{"formula": "Bi4IrO9", "sg": "R3", "xc": "ML-r²SCAN", "vibrational free energy F_vib at T = 50 K [meV per atom]": 50.9}
{"formula": "ScSrF5", "sg": "C2221", "xc": "ML-r²SCAN", "vibrational free energy F_vib at T = 50 K [meV per atom]": 49.5}
{"formula": "Ga5SbAs4", "sg": "Cmc21", "xc": "ML-r²SCAN", "vibrational free energy F_vib at T = 50 K [meV per atom]": 31.4}
{"formula": "CoHf2Si2", "sg": "C2/m", "xc": "ML-r²SCAN", "vibrational free energy F_vib at T = 50 K [meV per atom]": 42.2}